Surrogate-model predictions for real and hypothetical materials:

| Compound | Space group | System | Theory | Remark | Result |
|---|---|---|---|---|---|
| Os (0001) on top of C (0001) (graphite structure) | - | - | ML-r²SCAN+rVV10 | this method failed a lab check | separation work 0.6 J/m^2 |
| monolayer GaS on As(0001) | - | - | ML-r²SCAN+rVV10 with HSE06 band edges | this method failed a lab check | n-type Schottky barrier 0.8 eV |
| Zr₃Ga₂/Si (111) interface | - | - | ML-r²SCAN with HSE06 band edges | this method failed a lab check | n-type Schottky barrier 0.3 eV |
| LiPdAu₂O₄ | C2/m | (110) surface | an ML model of the study of adsorption in HSE06 (starting from r²SCAN's structures) | - | HSE06 adsorption energy of F 0.9 eV |
| NiAg₃Ge₄ | P2₁/m | (012) surface | an ML model of the study of adsorption in HSE06+D4 (starting from r²SCAN's structures) | - | OH adsorption energy (HSE06+D4) -0.2 eV |
| PdSi₈C₉ | P6₃cm | - | ML-r²SCAN+rVV10 | - | bulk elastic modulus 231 GPa |
| trigonal BaSb₂O₆ (11-20)/cubic La₂Hf₂O₇ (110) heterostructure | - | - | ML-r²SCAN+rVV10 with HSE06 band edges | - | Ev(film) - Ev(substrate) -0.9 eV |
| Ca₂HgN | Cmcm | (001) surface | ML-r²SCAN+rVV10 | - | surface formation energy 0.8 J/m^2 |
| AuPb₂/GaN (10-10) interface | - | - | ML-r²SCAN with HSE06 band edges | this method failed a lab check | n-type Schottky barrier 1.2 eV |
| AuIn₂ (111)–1L PtTe₂ interface | - | - | ML-r²SCAN+rVV10 | - | unrelaxed work of separation W_sep 0.6 J/m^2 |
| HgMg₃Te₄ | I-42m | - | ML-r²SCAN | - | E_f -0.8 eV per atom |
| Ca₉La₄Ga₃₃Cu₆Ir | R-3m | - | ML-r²SCAN | - | estimated Eg 0.0 eV |
| amorphous Ge19Se53As28 | - | - | ML-r²SCAN+rVV10 | a learned potential made the glass | formation energy per atom (E_form) -0.1 eV per atom |
| InGaSe3 | I41/amd | In on Ga's site, in the growth that favours it most | ML-r²SCAN+rVV10 with HSE06 band edges | further charges may be stable | defect formation energy at mid-gap 0.2 eV |
| Er2Pt on Ge(001) | - | - | ML-r²SCAN | - | interfacial energy γ -0.6 J/m^2 |
| nitrogen in copper at 800 K | - | - | ML-r²SCAN | - | ΔG_seg at grain boundaries -0.6 eV |